Approximate values from a learned model (not first-principles results)

[ML-HSEsol] HgSe (P3121) (remark: without LO-TO splitting): highest phonon wavenumber at q = 0 (without LO–TO splitting) = 218 cm^-1
[ML-r2SCAN meta-GGA] Y8In2Ga (C2/m): formation energy = -0.34 eV/atom
[ML-r2SCAN meta-GGA] MgBe2GaTe4 (I-42m): estimated energy band gap = 0.00 eV
[ML-r2SCAN meta-GGA] SrMg5Ge3 (Cmcm), (131)-oriented surface: surface energy = 0.77 J/m²
[an ML model of a dielectric-dependent hybrid + spin-orbit coupling] interface of LaScO3 with KSb0.25Nb0.75O3 grown on La0.5Y0.5Ga0.25Sc0.75O3(001) (remark: this method failed a lab check): valence band offset of LaScO3 with respect to KNb0.75Sb0.25O3 = 0.19 eV
[ML-r2SCAN meta-GGA] Ba5B4O10F2 (C2/c), (001)-oriented surface, from the bulk band edges: ionisation energy = 5.03 eV
[ML-r2SCAN meta-GGA] Zn4Ga14Sn15 (Imm2): formation energy = 0.07 eV/atom
[ML-r2SCAN meta-GGA] CsAcSiO4 (P21/m): effective mass of a hole (m*_h) = 4.8 m_0